Surrogate-model predictions

## β-Ga2O3, nearest-neighbour configuration of a single K atom replacing Ga and a single W atom replacing Ga
ML-predicted HSE06 results
binding energy (positive if they attract) (Fermi level at the host's own trapped hole's level): -0.21 eV

## rutile SnO2 (P42/mnm), F_O-Si_Sn pair
ML-predicted HSE06 results
binding energy with the Fermi level at the conduction band's bottom: 0.43 eV

## rhombohedral LaAlO3, nearest-neighbor pair of substitutional P on the Al sublattice and substitutional Mo on the Al sublattice
ML-estimated HSE06 results
energy released by the reaction Mo_Al(-1) + P_Al(-1) → Mo_Al–P_Al(-2): 0.36 eV

## crystalline InGaZnO4, with Ga and Zn ordered in rows, W_Zn substitutional defect and W on the Ga sublattice side by side
ML-estimated HSE06 results
binding energy (positive if they attract) (between neutral defects): 0.19 eV

## bixbyite In2O3, C_In-Ni_i complex
surrogate HSE06 results
Fermi-level-dependent binding energy at mid-gap: 0.57 eV

## bulk hexagonal BN, Nb occupying one B site as a nearest neighbour of an extra Mn atom between lattice sites
ML-HSE06 results
binding energy of the complex formed via Nb_B(0) + Mn_i(0) → Nb_B–Mn_i(0): 2.62 eV

## α-quartz SiO2, Be occupying one Si site adjacent to substitutional Hf on the Si site
ML-predicted HSE06 results
binding energy (positive if they attract) (Be_Si(-2) + Hf_Si(0) → Be_Si–Hf_Si(-2)): 0.26 eV

## zinc-blende GaSb (F-43m), Ga on Sb's site next to interstitial Cu
estimated HSE06 results
energy released by the reaction Ga_Sb(-1) + Cu_i(+1) → Ga_Sb–Cu_i(0): 0.61 eV

## SiGe, ordered as zinc blende (the real alloy is random), B_Ge-P_Si complex
estimated HSE06 results
pair binding energy at total charge 0: 0.23 eV

## monoclinic HfO2 (P21/c), I atom occupying an O site beside a Be atom occupying a Hf site
ML-estimated HSE06 results
association energy for Be_Hf(0) + I_O(+3) → Be_Hf–I_O(+3): 4.59 eV

## diamond cubic Si (Fd-3m), complex of a Mn_i interstitial and interstitial N
ML-predicted HSE06 results
binding energy of the complex formed via Mn_i(+1) + N_i(-1) → Mn_i–N_i(0): 2.37 eV

## bulk 2H-WS2, complex of a Te_S substitution and Zr on the W site
estimated HSE06 results
stabilization energy of the pair in Te_S(0) + Zr_W(-1) → Te_S–Zr_W(-1): 0.17 eV